Output of a DFT surrogate for known or invented materials (not calculations)

Compound, Space group, System, Theory, Remark, Result
IrSiAsP, P2_1, -, ML-HSE06, -, predicted band gap 1.18 eV
PbRuF7 (0 0 1), P-1, -, ML-r2SCAN+rVV10, -, valence band maximum below the vacuum level 8.57 eV
InVO4, I4_1/a, "nitrogen-on-oxygen substitution, in the growth that favours it most", ML-r2SCAN with HSE06 band edges, further charges may be stable, midgap formation energy 3.26 eV
VNi2Ga in contact with N-terminated diamond (111), -, -, ML-r2SCAN with HSE06 band edges, this method failed a lab check, Schottky barrier height for electrons 0.83 eV